Estimates from a network trained on simulations for real and hypothetical materials (not calculations)

When Pd<sub>2</sub>Mg<sub>3</sub>Sc<sub>4</sub> (C2/m) is calculated with ML-DFT (r2SCAN), the formation energy is -0.4 eV per atom.
When InNiO<sub>5</sub>P (P2<sub>1</sub>/c) is calculated with ML-r2SCAN+U+rVV10, the formation energy is -2.1 eV per atom.
When AgNiSrGe (P4/nmm) is calculated with ML-DFT (r2SCAN), the formation energy is -0.4 eV per atom.
We ran ML-r2SCAN+rVV10 on ScAg<sub>2</sub>SbO<sub>5</sub> (P2<sub>1</sub>/c) and found that its formation energy is -1.8 eV per atom.
When V<sub>10</sub>Mn<sub>2</sub>Sr<sub>2</sub>Si<sub>3</sub>O<sub>22</sub> (Pca2<sub>1</sub>) is calculated with ML-r2SCAN+U, the formation energy is -2.7 eV per atom.
We ran ML-DFT (r2SCAN) on Ni<sub>5</sub>In<sub>2</sub>Sb<sub>2</sub>Te<sub>2</sub>Se<sub>2</sub> (R3) and found that its formation energy is -0.3 eV per atom.
When Al<sub>3</sub>Ti<sub>2</sub> (Fdd2) is calculated with ML-r2SCAN+rVV10, the formation energy is -0.4 eV per atom.
When GaIn<sub>2</sub>Ag<sub>3</sub>Se<sub>6</sub> (I4/mcm) is calculated with ML-r2SCAN+rVV10, the formation energy is -0.4 eV per atom.
We ran ML-DFT (r2SCAN) on RhSc<sub>4</sub>Ge<sub>8</sub> (P-1) and found that its formation energy is -0.6 eV per atom.
When Al2B4S (P1) is calculated with ML-DFT (r2SCAN), the formation energy is -0.3 eV per atom.
We ran ML-DFT (r2SCAN) on Nb<sub>6</sub>Sc<sub>4</sub>CsTeSeO<sub>3</sub> (P4mm) and found that its formation energy is -1.5 eV per atom.
We ran ML-DFT (r2SCAN) on Ag<sub>2</sub>PtPd<sub>8</sub> (C2/m) and found that its formation energy is 0.0 eV per atom.